These calculated values have been blurred a little, so none is exact

approximate HSE06 gives the Mg_Ga-O_As complex in zinc-blende GaAs a 0/-1 thermodynamic level below the CBM of 0.2 eV.
approximate HSE06 predicts that a complex of a Ge atom occupying an Al site and a vacancy on the Al site in α-Al2O3 (R-3c) (remark: Ge_Al–v_Al(+2) can rearrange into a lower defect; the host may rearrange around Ge_Al–v_Al(+2); Ge_Al–v_Al can rearrange into a lower defect) has a +2/+1 level below the conduction band minimum of 7.68 eV.
approximate HSE06 predicts that a vacant O site next to a V_O vacancy in zircon-type HfSiO4 has a depth of the +4/+2 level below the CBM of 4.25 eV.